| Compound | Space group | Case | Method | Remark | Result |
|---|---|---|---|---|---|
| AlInN₂(110) [wurtzite (10-10)] covered by Bi₂GeTe₄(0001), lattice match 2 | - | - | ML-r2SCAN+rVV10 | this method failed a lab check | ideal work of separation 0.6 J m⁻² |
| RhIn/GaN(101̄0) Schottky contact | - | - | ML-r2SCAN meta-GGA | - | interface energy 1.6 J m⁻² |
| NiSb2 on AlN(10-10) | - | - | ML-r2SCAN meta-GGA | - | interface energy 2.3 J m⁻² |
| fischesserite (Ag3AuSe2) | - | substitutional samarium on the silver site | ML-HSE06 hybrid DFT | further charges may be stable; 4f levels left out | (+/0) level relative to the valence band maximum 0.9 eV |
| MoNi₁₅Al₂Ta₆Hf₅ | P4̄2m, No. 111 | - | ML-r2SCAN meta-GGA | - | intraband plasma frequency 3.0 eV |
| BaCO₃(101) deposited on SrMg₂As₂(0001) | - | - | ML-r2SCAN+rVV10 with HSE06 band edges | - | barrier height for holes going from BaCO₃ to SrMg₂As₂ -3.9 eV |
| body-centered cubic molybdenum | - | isolated Ag solute atom | ML-r2SCAN meta-GGA | - | enthalpy of dissolution of the solute from its elemental form 2.0 eV |
| amorphous SiO₂/HfO₂ stack with an oxide layer whose cations are 75% calcium and 25% thallium | - | - | ML-r2SCAN meta-GGA | a learned potential made the glass; this method failed a lab check; the HfO2 is largely crystalline | gate threshold voltage shift -0.97 V |